Approximate values from a learned model for possibly hypothetical materials (not simulated directly):

orthorhombic KNa2NpO4 [Fmmm, no. 69]
functional: ML-r2SCAN
electronic permittivity by r2SCAN: 3.4

monoclinic Cs4Fe2O5 [C2/c, no. 15]
functional: ML-HSE06
electronic permittivity: 3.3

trigonal Ge16C17 [P31m, no. 157]
functional: ML-r2SCAN
electronic permittivity: 7.7

tetragonal Ba3Yb2O5Se [P4/mmm, no. 123]
functional: ML-HSE06
electronic permittivity: 4.1

monoclinic CaBi2PtO6 [C2/m, no. 12]
functional: ML-r2SCAN
electronic permittivity: 6.2

trigonal BaOs2O6 [P-31m, no. 162]
functional: ML-r2SCAN
electronic permittivity: 6.4

orthorhombic SrTb2O4 [Pnma, no. 62]
functional: ML-PBE0
electronic permittivity: 3.7

CdHf(PO4)2 [C2/m]
functional: ML-r2SCAN
electronic permittivity by r2SCAN: 3.0